## monoclinic TiTaSbO$_{6}$ (space group Cc), (0 1 0)-oriented surface
ML-r²SCAN results
E$_{vac}$ − E$_{VBM}$: 7.11 eV

## monoclinic TlScSe$_{3}$ (space group Cc), (0 1 0)-oriented surface
ML-r²SCAN results
E$_{vac}$ − E$_{VBM}$: 5.53 eV